* chalcopyrite MgGeAs₂, Asᵢ defect: ML-r²SCAN with HSE06 band edges (remark: further charges may be stable) (-/0) acceptor level above the valence band 0.90 eV
* Sr₃InRhO₆ [R3̄c], N_O defect: ML-r²SCAN with HSE06 band edges (remark: further charges may be stable) (-/0) acceptor level above the valence band 1.78 eV
* SrSeO₃ [P2₁/m], Na_Sr defect: ML-r²SCAN with HSE06 band edges (remark: further charges may be stable) (-/0) acceptor level above the valence band 1.12 eV
* cubic HfV₂O₇ [Pa3̄], Cl_O defect: ML-r²SCAN with HSE06 band edges (remark: further charges may be stable) (-/0) acceptor level above the valence band 4.29 eV
* ScAl15BiP15 [P-31c], C on Bi's site: ML-DD-RSH-CAM (remark: further charges may be stable) (-/0) acceptor level above the valence band 0.15 eV
* K₃NbSe₄ [Pnma], Mg_Nb defect: ML-HSE06 hybrid DFT (remark: further charges may be stable) (-/0) acceptor level above the valence band 1.16 eV
* CuAlO2 [R-3m], interstitial H: ML-DD-RSH-CAM (remark: further charges may be stable) (-/0) acceptor level above the valence band 3.00 eV
* BeZnSi₂P₄ [I4̄], Li_Zn defect: ML-HSE06 hybrid DFT (remark: further charges may be stable) (-/0) acceptor level above the valence band 0.05 eV
* Ca₅Ge₃O₁₁ [P1̄], Li_Ca defect: ML-DD-RSH-CAM (remark: further charges may be stable) (-/0) acceptor level above the valence band 2.60 eV
* LiMgIrH₆ [F4̄3m], V_H defect: ML-HSE06 hybrid DFT (remark: further charges may be stable) (-/0) acceptor level above the valence band 3.75 eV
* TiSn₃O₈ [Immm], Pd_Sn defect: ML-HSE06 hybrid DFT (remark: further charges may be stable) (-/0) acceptor level above the valence band 2.61 eV
* In4AsP3 [P-43m], C on P's site: ML-r²SCAN+rVV10 with HSE06 band edges (remark: further charges may be stable) (-/0) acceptor level above the valence band 0.03 eV